A fitted model's guesses.

crystal, space group, theory, ⟨ωph⟩ [cm^-1]
K2SnCl6, Fm-3m, ML-r²SCAN+rVV10, 143
Y3AlTiS7, P63, ML-r2SCAN, 220
CaBi2ZrS6, P2_1/m, ML-r2SCAN, 179
Cs3Sb3Cl3O7F13, P2_1, ML-r2SCAN, 300
Zr5ScCu2Pd3, P1, ML-r2SCAN, 139
Ag2TaAl, Fm-3m, ML-r2SCAN, 147
Sr3CaSi2, Pmmn, ML-r2SCAN, 139
YbErBr2O2, Pm, ML-r²SCAN+rVV10, 223
CaMg2Cd3Te6, P-3m1, ML-r²SCAN+rVV10, 106
Hg3TeS2, Immm, ML-r²SCAN+rVV10, 109
KLi2Ga2(AlO3)3, P2/c, ML-r2SCAN, 426
CsHoS2, R-3m, ML-r²SCAN+rVV10, 153